Estimated by a model fitted to DFT

Fm-3m HoTe(100) on F-43m LiAlGe(110) was studied in ML-estimated r²SCAN+rVV10 (remark: this method failed a lab check: work of separation), where its work per unit area to separate the interface into two free surfaces equals 0.95 J/m2.

Within ML-estimated r²SCAN+rVV10, ZrPtGe(001) [Pnma] on top of BiSe2(10-1) [C2/m] (remark: this method failed a lab check: work of separation) is found to have a work per unit area to separate the interface into two free surfaces of 2.18 J/m2.

Cd(0001) [P63/mmc] on top of Ba3V2O8(0001) [R-3m] was studied in ML-estimated r²SCAN+rVV10 (remark: this method failed a lab check: work of separation), where its work per unit area to separate the interface into two free surfaces equals 0.48 J/m2.

Within ML-estimated r²SCAN+rVV10, Ti3Ge(110) [I-4] on top of Nb5Se4(110) [I4/m] is found to have a work per unit area to separate the interface into two free surfaces of 1.98 J/m2.

NdPt2(100) [Fd-3m] on top of Cu2ZnSnS4(100) [I-4] was studied in ML-estimated r²SCAN+rVV10 (remark: this method failed a lab check: work of separation), where its work per unit area to separate the interface into two free surfaces equals 2.52 J/m2.

Within ML-estimated r²SCAN+rVV10, Hf(0001) deposited on GaN(11−20) (remark: this method failed its lab check) is found to have a reversible work per unit area to separate the interface into two free surfaces of 3.27 J/m2.

Sb2Te(0001) [P-3m1] on top of Rb2PbCl6(111) [Fm-3m] was studied in ML-estimated r²SCAN+rVV10 (remark: this method failed a lab check: work of separation), where its work per unit area to separate the interface into two free surfaces equals 0.5 J/m2.

P-3m1 Sc2C(01-11) on Ccce AuSn4(010) was studied in ML-estimated r²SCAN+rVV10, where its work per unit area to separate the interface into two free surfaces equals 1.83 J/m2.

NdMg2(111) [Fd-3m] on top of TiIr3(111) [Pm-3m] was studied in ML-estimated r²SCAN+rVV10, where its work per unit area to separate the interface into two free surfaces equals 3.4 J/m2.

Within ML-estimated r²SCAN+rVV10, I4/mcm W5Si3(100) on P4/mbm Nb3Si2(100) is found to have a work per unit area to separate the interface into two free surfaces of 3.65 J/m2.

Nb3Ge(111) [Pm-3n] on top of MoGe2(001) [Pnma] was studied in ML-estimated r²SCAN+rVV10, where its work per unit area to separate the interface into two free surfaces equals 4.26 J/m2.

Within ML-estimated r²SCAN+rVV10, Pt2Si(100) [I4/mmm] on top of Ni2B(101) [I4/mcm] is found to have a work per unit area to separate the interface into two free surfaces of 3.75 J/m2.

Within ML-estimated r²SCAN+rVV10, Ce(111) on Mo2C(101) (ζ-Fe2N structure) (remark: this method has passed no lab check, and failed one on pairs that react) is found to have a reversible work per unit area to separate the interface into two free surfaces of 3.83 J/m2.

Within ML-estimated r²SCAN+rVV10, Na2S5(001) [Pnma] on top of CaO(100) [Fm-3m] is found to have a work per unit area to separate the interface into two free surfaces of 0.37 J/m2.

HfO2(110) [Fm-3m] on top of Pb3O4(100) [Pbam] was studied in ML-estimated r²SCAN+rVV10, where its work per unit area to separate the interface into two free surfaces equals 1.02 J/m2.

Within ML-estimated r²SCAN+rVV10, Fm-3m NiSi2(110) on P4/mmm TiAl(001) is found to have a work per unit area to separate the interface into two free surfaces of 4.12 J/m2.

Tm2O2S(0001) [P-3m1] on top of InGaO3(10-12) [P63/mmc] was studied in ML-estimated r²SCAN+rVV10, where its work per unit area to separate the interface into two free surfaces equals 1.33 J/m2.

TlSbTe2(01-12) [R-3m] on top of Cu2MgSiSe4(010) [Pmn21] was studied in ML-estimated r²SCAN+rVV10, where its work per unit area to separate the interface into two free surfaces equals 0.28 J/m2.

Within ML-estimated r²SCAN+rVV10, Pm-3m HfRu(110) on Im-3m Cr(110) is found to have a work per unit area to separate the interface into two free surfaces of 4.02 J/m2.

BaNb4O6(001) [P4/mmm] on top of BiSe2(100) [C2/m] was studied in ML-estimated r²SCAN+rVV10 (remark: this method failed a lab check: work of separation), where its work per unit area to separate the interface into two free surfaces equals 1.09 J/m2.

Within ML-estimated r²SCAN+rVV10, Fe4N(100) [Pm-3m] on top of NaCl(100) [Fm-3m] (remark: this method failed a lab check: work of separation) is found to have a work per unit area to separate the interface into two free surfaces of 0.72 J/m2.

Within ML-estimated r²SCAN+rVV10, MgAg(111) [Pm-3m] on top of Rb2Te(111) [Fm-3m] (remark: this method failed a lab check: work of separation) is found to have a work per unit area to separate the interface into two free surfaces of 0.48 J/m2.

W(100) [Im-3m] on top of RhTe(10-10) [P63/mmc] was studied in ML-estimated r²SCAN+rVV10, where its work per unit area to separate the interface into two free surfaces equals 3.55 J/m2.

Within ML-estimated r²SCAN+rVV10, Al(111) deposited on NaCl(110) (remark: this method failed a lab check: a work of adhesion's change between two substrates) is found to have a reversible work per unit area to separate the interface into two free surfaces of 0.35 J/m2.